A fitted model's guesses for materials that may not exist.

Mn5V4O12 (space group C2/c), (111) surface by ML-r²SCAN+U -> VBM depth below vacuum 3.91 eV
Ge3As2Te2S4 (space group R-3m, rhombohedral) by ML-r²SCAN+rVV10 -> CBM effective mass 0.207 m₀
Y3Se (space group R-3m, rhombohedral) by ML-r²SCAN+rVV10 -> shear modulus μ 30.3 GPa
MgBeAl2Ga2S8 (space group P21/c, monoclinic) by ML-r²SCAN, quasi-harmonic to first order -> αV/3 at room temperature (r2SCAN) 7.2 ppm/K
EuYSi2O7 (space group P21/c, monoclinic) by ML-DFT (r2SCAN) -> predicted bandgap energy 0.51 eV
Na2ZnSiO2S2 (space group Fmm2, orthorhombic) by ML-DFT (r2SCAN) -> ε∞ 3.41
SrWO4 (001) surface (space group Pmm2, orthorhombic), from the bulk band edges by ML-DFT (r2SCAN) -> VBM depth below vacuum 7.50 eV
film of P42/mnm ZnF2 (100) on P63/m LaBr3 (10-10), fit 2 by ML-r²SCAN+rVV10 with HSE06 band edges -> valence-band edge of ZnF2 above that of LaBr3 -2.54 eV
single-layer PdS2/Ir (111) interface by ML-r²SCAN+rVV10 with HSE06 band edges (remark: this method failed a lab check) -> Ec − EF at the interface 0.75 eV
SnScSe2 (space group Fd-3m, cubic) by ML-DFT (r2SCAN) -> formation energy per atom -1.15 eV atom⁻¹
crystalline V3Pt deposited on amorphous HfO2 by ML-DFT (r2SCAN) (remark: a learned potential made the glass; this method failed a lab check) -> EWF 4.00 eV
NaSbH9C5N5 (01-12) surface (space group R-3m, rhombohedral) by ML-DFT (r2SCAN) -> VBM depth below vacuum 5.79 eV